# Estimates from a network trained on simulations

Calculations on AgPd5Ga (P4/mmm) with ML-r2SCAN meta-GGA yield a K_0 of 154 GPa.

With ML-r2SCAN meta-GGA, we obtain for Mn3CoGa2 intermetallic (Cmmm, orthorhombic) a K_0 of 109 GPa.